# Predictions of a model fitted to DFT for real and hypothetical materials

Calculations on orthorhombic Sr4GaGe3 (space group Pmm2, no. 25) with ML-r2SCAN meta-GGA yield an estimated band gap of 0.0 eV.
With ML-r2SCAN meta-GGA, we obtain for orthorhombic YZrB4 (space group Immm, no. 71) a bare plasma frequency ωpl of 5.1 eV.
With ML-HSE06 hybrid DFT, we obtain for SbLaCaWO6 (space group I-4) an estimated band gap of 1.4 eV.
Calculations on orthorhombic Sc3GeS2 (space group Immm, no. 71) with ML-r²SCAN+rVV10 yield a bare plasma frequency ωpl of 4.2 eV.
Calculations on the (20-21) surface of Y3CuGeSe7 (space group P63) (from the bulk band edges) with ML-r2SCAN meta-GGA yield a valence band maximum below the vacuum level of 5.5 eV.
Calculations on ruthenium vacancy diffusion in tetragonal Zr4CoRu3 (space group P4/mmm, no. 123) (path: the easiest) with ML-r²SCAN on a learned potential's paths yield an activation energy for migration of 3.1 eV.
With ML-r2SCAN meta-GGA, we obtain for cubic NiPtZn3Si (space group F-43m, no. 216) (remark: without LO-TO splitting) a highest-frequency Γ mode without LO–TO splitting of 346 cm⁻¹.
With ML-HSE06 + SOC, we obtain for an In0.5Al0.1875Ga0.3125As/AlSb heterostructure on InP(001) (remark: this method failed a lab check) a conduction band offset ΔEc (positive if lower in In0.5Al0.1875Ga0.3125As) of 0.7 eV.
With ML-r2SCAN meta-GGA, we obtain for Y0.42Si0.33Sc0.25O1.665 glass (remark: a learned potential made the glass) an estimated bandgap with tail states of 4.4 eV.
With ML-r²SCAN+rVV10, we obtain for Ta0.45Ba0.31Zr0.24O1.915 glass (remark: a learned potential made the glass) a Young's modulus of 72 GPa.
With ML-r²SCAN+rVV10, we obtain for monolayer SnSe2 on Ag(110) a Wad (unrelaxed) of 1.1 J m⁻².
With ML-DFT (PBEsol), we obtain for the (101) surface plane of orthorhombic HgRhSnO4(OH) (space group Pnma, no. 62) a valence band maximum below the vacuum level of 5.3 eV.
With ML-r²SCAN+rVV10, we obtain for NdSb(100) [Fm-3m] on top of As2S3(010) [P2_1/c] (remark: this method failed a lab check) a work per unit area to separate the interface into two free surfaces of 0.4 J m⁻².
Calculations on a Si/Ge0.8125Sn0.1875 heterostructure on Si0.75Ge0.25(001) with ML-HSE06 + SOC (remark: this method failed a lab check) yield a conduction band offset ΔEc (positive if lower in Si) of 0.4 eV.
With ML-r2SCAN meta-GGA, we obtain for LaPtGa3 (space group I4mm) a K0 of 100 GPa.
With ML-r2SCAN meta-GGA, we obtain for Ge11Se65Te24 glass (remark: a learned potential made the glass) a DC dielectric constant of 14.
Calculations on monoclinic La2Zr3O9 (space group P2_1/m, no. 11) with ML-r²SCANh (remark: without LO-TO splitting) yield a highest-frequency Γ mode without LO–TO splitting of 770 cm⁻¹.
Calculations on cubic BaGe2O5 (space group Fd-3m, no. 227) with ML-r²SCAN+rVV10 yield an electron effective mass m* of 0.3 m_e.
With ML-r²SCAN+rVV10, we obtain for amorphous Ge20Se74S6 (remark: a learned potential made the glass) a Young's modulus of 12 GPa.
Calculations on rhombohedral BiSbTe2Se (space group R3m, no. 160) with ML-r²SCAN and r²SCAN+rVV10 yield a high-frequency relative permittivity of 24.
With ML-HSE06 + SOC, we obtain for a Ga0.125In0.875As/Al0.6875In0.3125As heterostructure on InP(001) (remark: this method failed a lab check) a conduction band offset ΔEc (positive if lower in In0.875Ga0.125As) of 0.9 eV.
Calculations on trigonal Y3As2P (space group P-3m1, no. 164) with ML-DFT (PBEsol) yield a K0 of 85 GPa.
Calculations on the zinc self-interstitial in orthorhombic GdYZnO4 (space group C222_1, no. 20) (Δμ at the growth limit of lowest defect ΔHf) with ML-r²SCAN with HSE06 band edges (remark: further charges may be stable) yield an E_form (EF at midgap) of 1.5 eV.
With ML-r²SCAN+rVV10, we obtain for triclinic C28H32O4S2 (space group P-1, no. 2) an electron effective mass m* of 6 m_e.